Formula, Symmetry, Functional, Bulk modulus [GPa]
AuSeB4, #61, ML-r²SCAN+rVV10, 88